Machine-learning estimates, not calculations

At the ML-estimated r²SCAN+rVV10 level, Os(10-10) [P6₃/mmc] with a TiB(101) [Pnma] overlayer shows a work of separation (WoS) of 5.26 J/m². At the ML-estimated r²SCAN+rVV10 level, Pm-3m LaCd(111) on I4/mmm In(001) shows a work of separation (WoS) of 2.11 J/m². At the ML-estimated r²SCAN+rVV10 level, LaNi₂(111) [Fd-3m] with a Cu(100) [Fm-3m] overlayer shows a work of separation (WoS) of 2.66 J/m². At the ML-estimated r²SCAN+rVV10 level, V₈N(110) [P4₂/mnm] with a TiB₂(10-12) [P6/mmm] overlayer shows a work of separation (WoS) of 6.53 J/m². According to ML-estimated r²SCAN+rVV10, R-3m LaCuO2(01-12) on P-4m2 AlInAs2(001) [zincblende (100)] has a work of separation (WoS) of 0.9 J/m². According to ML-estimated r²SCAN+rVV10, IrO₂(100) [P4₂/mnm] with a MnAs(10-11) [P6₃/mmc] overlayer has a work of separation (WoS) of 2.72 J/m². According to ML-estimated r²SCAN+rVV10, Al(111) on PtCoO₂(01−12) (remark: this method has passed no lab check, and failed one on pairs that react) has an interfacial cleavage energy of 2.72 J/m². According to ML-estimated r²SCAN+rVV10, P21/m HfSe3(001) on Fd-3m La2Hf2O7(110) has a work of separation (WoS) of 0.35 J/m². At the ML-estimated r²SCAN+rVV10 level, Y₂C(10-14) [R-3m] with a CoSi₂(110) [Fm-3m] overlayer shows a work of separation (WoS) of 2.72 J/m². According to ML-estimated r²SCAN+rVV10, CoAl(110) on polar orthorhombic hafnia-type ZrO₂(210) (remark: this method failed a lab check: a work of adhesion's change between two substrates) has an interfacial cleavage energy of 1.32 J/m². At the ML-estimated r²SCAN+rVV10 level, Pb(001) on SrMoO3(110) (cubic perovskite structure) (remark: this method has passed no lab check, and failed one on pairs that react) shows an interfacial cleavage energy of 0.67 J/m². According to ML-estimated r²SCAN+rVV10, SrS(100) [Fm-3m] with a Mo₃B₂(201) [P4/mbm] overlayer (remark: this method failed a lab check: work of separation) has a work of separation (WoS) of 1.06 J/m². At the ML-estimated r²SCAN+rVV10 level, BN(0001) [P6₃/mmc] with a Zr₂Ni(110) [I4/mcm] overlayer (remark: this method failed a lab check: work of separation) shows a work of separation (WoS) of 0.67 J/m². At the ML-estimated r²SCAN+rVV10 level, Dy(0001) [P6₃/mmc] with a WSi₂(101) [I4/mmm] overlayer shows a work of separation (WoS) of 3.67 J/m². According to ML-estimated r²SCAN+rVV10, ZrB₂(10-11) [P6/mmm] with a Hf₂Si(001) [I4/mcm] overlayer has a work of separation (WoS) of 4.51 J/m². According to ML-estimated r²SCAN+rVV10, Ti₈C₅(0001) [R-3m] with a Na(111) [Im-3m] overlayer has a work of separation (WoS) of 1.34 J/m².